Estimates, from a fitted model

Columns: ML-estimated resistivity [microhm-centimetres]; ML-estimated Young modulus [GPa]; ML-estimated Debye temperature [kelvin]; ML-estimated hardness [GPa]; ML-estimated formation enthalpy [eV/atom]
Y2Sb, 122 100 276 3.13 -1.01
Ge4Pt2O, 140 110 232 6.3 -0.57
YRu4Si12, 209 240 574 10.5 -0.47
BaP2In9, 62 50 167 1.56 -0.30
NbCoGe, 166 280 468 9.4 -0.50
DyGe2Pd, 60 110 284 3.38 -0.82
Gd2S3B6 (Cmmm), 82 180 486 9.0 -1.06
Sn2Ag, 30.3 44 161 1.58 -0.02
NbCo, 49.8 230 382 11.4 -0.18
LaAl0.9Si1.1, 50 130 450 4.89 -0.69
YbRu2Pb, 43.0 140 226 3.50 -0.19
Pd9Cu7, 7.7 140 302 2.42 -0.11
Sr0.49La0.51C6, 37.7 210 506 15.6 -0.11
Rb0.2H0.8Os2O6, 285 180 329 10.0 -1.11
TaNiSb, 126 160 281 6.1 -0.30
DyTl2, 51 63 158 1.00 -0.41